Surrogate-model predictions

[ML-estimated r2SCAN+rVV10] I41/a BaWO4(101) on P63/mmc Li3P(0001): work of separation = 0.69 J/m²
[ML-estimated r2SCAN+rVV10] Pm-3n Nb3Ge(110) on Im-3m Na(110): work of separation = 1.4 J/m²
[ML-estimated r2SCAN+rVV10] P6_3/mmc V2AlC(0001) on I-42d ZnCN2(110) (remark: this method failed a lab check: work of separation): work of separation = 2.2 J/m²
[ML-estimated r2SCAN+rVV10] R-3m CaCN2(01-12) on R-3c LaAlO3(11-20): work of separation = 1.06 J/m²
[ML-estimated r2SCAN+rVV10] Pm-3m TiRu(110) on I4/mcm CsN3(100) (remark: this method failed a lab check: work of separation): work of separation = 1.26 J/m²
[ML-estimated r2SCAN+rVV10] R-3m B13C2(01-12) on R-3m Ba3As2O8(0001) (remark: this method failed a lab check: work of separation): work of separation = 0.9 J/m²
[ML-estimated r2SCAN+rVV10] Pnma Ir2Si(100) on C2/m NbTe2(20-1): work of separation = 1.78 J/m²
[ML-estimated r2SCAN+rVV10] C2/m TiO(201) on Pm-3m Pd3Sn(110): work of separation = 3.01 J/m²
[ML-estimated r2SCAN+rVV10] I41/amd Mo2N(001) on Fm-3m InTe(100): work of separation = 1.99 J/m²
[ML-estimated r2SCAN+rVV10] P2_1/m Pt6Si5(001) on I4_1/a BaAu2O4(100) (remark: this method failed a lab check: work of separation): work of separation = 4.44 J/m²
[ML-estimated r2SCAN+rVV10] P63/mmc Ru(10-10) on P42/ncm AuI(001) (remark: this method failed a lab check: work of separation): work of separation = 1.26 J/m²
[ML-estimated r2SCAN+rVV10] P4/mmm TiAl(101) on P3_121 GeO2(10-10) (remark: this method failed a lab check: work of separation): work of separation = 3.55 J/m²
[ML-estimated r2SCAN+rVV10] P6_3/mmc Ti2AlN(0001) on P6_3/mmc Li3As(10-10) (remark: this method failed a lab check: work of separation): work of separation = 1.84 J/m²
[ML-estimated r2SCAN+rVV10] P4_2/nmc HfO2(001) on Fm-3m Ba2MgWO6(100): work of separation = 1.28 J/m²
[ML-estimated r2SCAN+rVV10] P-3m1 Sb2Te(0001) on Fm-3m Mg2Si(111) (remark: this method failed a lab check: work of separation): work of separation = 0.72 J/m²
[ML-estimated r2SCAN+rVV10] P6_3/mmc Cd(10-11) on Fd-3m HfW2(100): work of separation = 3.14 J/m²